Learned estimates of DFT results for materials that may not exist (not calculations)

Q: What does ML-r²SCAN+rVV10 give for Se12H10BrNO [P-1, no. 2]?
A: The rigidity modulus is 5.0 GPa.

Q: What does ML-DFT (r2SCAN) give for ZnNi6Sb [P4/mmm, no. 123]?
A: The rigidity modulus is 83 GPa.

Q: What does ML-DFT (r2SCAN) give for SrIn2Sn3 [Fd-3m, no. 227]?
A: The rigidity modulus is 12.1 GPa.

Task: estimate the ML-r²SCAN+U result for Bi2ThO5 [P21/c, no. 14].
Answer: rigidity modulus 33.2 GPa

Q: What does ML-DFT (r2SCAN) give for ScTaTi6AuC5 [P4mm]?
A: The rigidity modulus is 106 GPa.

Task: estimate the ML-DFT (r2SCAN) result for La2TiTaO3N3 [Pm, no. 6].
Answer: rigidity modulus 97 GPa

Task: estimate the ML-DFT (r2SCAN) result for Ta3Al3ReW3 [C2/m].
Answer: rigidity modulus 108 GPa

Q: What does ML-DFT (r2SCAN) give for GdBiPd2F10 [P-1, no. 2]?
A: The rigidity modulus is 20.8 GPa.